ML-r²SCAN+rVV10 with HSE06 band edges predicts that Fm-3m Cu(110) on Pa-3 SrN2O6(100) (remark: this method failed a lab check) has an n-type SBH of 0.8 eV.
ML-r²SCAN+rVV10 with HSE06 band edges predicts that P-62m TaN(10-10) on F-43m ScNiSb(110) (remark: this method failed a lab check) has an n-type SBH of 0.3 eV.
ML-r²SCAN+rVV10 with HSE06 band edges predicts that P21/m ZrTe3(10-1) on F-43m InSb(110) (remark: this method failed a lab check) has an n-type SBH of 0.0 eV.
ML-r²SCAN+rVV10 with HSE06 band edges gives Fm-3m TiN(100) on I4mm BaSrTi2O6(100) [perovskite (110)] (remark: this method failed a lab check) an n-type SBH of 0.1 eV.
ML-r²SCAN+rVV10 with HSE06 band edges predicts that Pmmn RuB2(110) on P63/m Si3N4(0001) (remark: this method failed a lab check) has an n-type SBH of 4.2 eV.
ML-r²SCAN+rVV10 with HSE06 band edges gives C2/c Cu6Sn5(100) on P-4m2 InGaAs2(100) [zincblende (110)] (remark: this method failed a lab check) an n-type SBH of 0.1 eV.
ML-r²SCAN+rVV10 with HSE06 band edges gives P4/mbm Mo3B2(110) on P-3m1 SrMg2As2(0001) (remark: this method failed a lab check) an n-type SBH of 0.4 eV.
ML-r²SCAN+rVV10 with HSE06 band edges gives P-6m2 WN(10-10) on C2/c Ba2ZnO3(001) (remark: this method failed a lab check) an n-type SBH of 1.4 eV.
ML-r²SCAN+rVV10 with HSE06 band edges gives I4/mcm TiSb2(110) on P63/mmc MoTe2(0001) (remark: this method failed a lab check) an n-type SBH of 0.5 eV.
ML-r²SCAN+rVV10 with HSE06 band edges gives Cmcm ZrSi(010) on I4/mmm OsAl2(001) (remark: this method failed a lab check) an n-type SBH of 0.4 eV.
ML-r²SCAN+rVV10 with HSE06 band edges predicts that P-6m2 MoP(0001) on Pm-3m ScF3(110) (remark: this method failed a lab check) has an n-type SBH of 2.3 eV.
ML-r²SCAN+rVV10 with HSE06 band edges predicts that Pm-3m LaCd(100) on Pnma GaO2H(100) (remark: this method failed a lab check) has an n-type SBH of 0.4 eV.
ML-r²SCAN+rVV10 with HSE06 band edges predicts that P63/mmc Tl(10-10) on F-43m GaAs(110) (remark: this method failed a lab check) has an n-type SBH of 0.8 eV.
ML-r²SCAN+rVV10 with HSE06 band edges predicts that Cmcm Pd3S(110) on Pnma Sb2S3(101), lattice match 2 (remark: this method failed a lab check) has an n-type SBH of 0.8 eV.
ML-r²SCAN+rVV10 with HSE06 band edges gives R-3m PdCoO2(01-12) on P-3m1 ZrSe2(0001) (remark: this method failed a lab check) an n-type SBH of 0.2 eV.
ML-r²SCAN+rVV10 with HSE06 band edges gives Fm-3m Ag(110) on Fm-3m MgSe(100) (remark: this method failed a lab check) an n-type SBH of 0.7 eV.